Learned estimates of DFT results for materials that may not exist

low-temperature Ru2Ge3, aluminum at the germanium position, in the growth limit that most favours this defect | ML-r2SCAN with HSE06 band edges (remark: further charges may be stable) | formation energy with Fermi level in mid gap -0.1 eV
R-3m YOF(0001) deposited on Im-3m Ta(110) | ML-r2SCAN+rVV10 (remark: this method failed a lab check) | work of separation 0.9 J/m²
AlCdAsSe in R3m, lithium at the cadmium position, in the growth limit that most favours this defect | ML-r2SCAN+rVV10 with HSE06 band edges (remark: further charges may be stable) | formation energy with Fermi level in mid gap 0.5 eV
monolayer WSSe (S side down) on VN(100) | ML-r2SCAN+rVV10 | unrelaxed work of separation 0.6 J/m²
Ti8Hf12Sr3Ba2P4C6 in Cmmm | ML-DFT-r2SCAN | estimated band gap 0.0 eV
(110) In13Sr8FrO28 surface in I-4, from the bulk band edges | ML-DFT-HSE06 | ionization energy 5.5 eV
As26Ga8Sb54Se8Si4 glass | an ML model of a learned potential | density 5.5 g/cm³
BaAl in contact with a-ZrO2 | ML-DFT-r2SCAN (remark: a learned potential made the glass; this method failed a lab check) | effective work function 3.5 eV
I41/amd MoB(001) deposited on Fd-3m Tc(100) | ML-r2SCAN+rVV10 (remark: this method failed a lab check) | work of separation 5.7 J/m²
HoYZn in Pnma, neutral Ho vacancy, Ho-rich | ML-DFT-r2SCAN | defect formation energy 2.3 eV
KNbO3/Ba0.5Pb0.5SnO3 on Ba0.5Sr0.5Zr0.25Hf0.75O3(001) | an ML model of a dielectric-dependent hybrid+SOC (remark: this method failed a lab check) | hole barrier from the first layer into the second 0.3 eV
bismuth (Bi) in R-3m, (01-12) facet | ML-r2SCAN+rVV10 | work function 4.1 eV